Estimates, from a fitted model

Columns: ML-estimated lattice constant c [Å]; ML-estimated polycrystalline bulk modulus [gigapascals]; ML-estimated thermal conductivity [W/(m K)]; ML-estimated mean atomic volume [Å³/atom]
Cs3NaOs2O9 (P63/mmc, hexagonal) = 11.89, 31, 1.1, 18.15
Cu(AsSe3)2 (P-31m) = 8.63, 25, 1.6, 24.2
Hf6Pd0.95Ni0.05Sb2 (P-62m) = 3.603, 130, 11, 21.1
BGaNa2S4 (I-4) = 7.71, 37, 2.0, 20.3
Zr9Mo4Mn (P63/mmc, hexagonal) = 9.94, 130, 7.9, 20.1
Ca2NCl (R-3m, rhombohedral) = 23.38, 66, 4.8, 19.11
Ba5Yb8Ni4O21 (I4/m, tetragonal) = 7.06, 120, 2.9, 13.46
MgF2O10 (P42mc) = 7.41, 13, 2.1, 14.65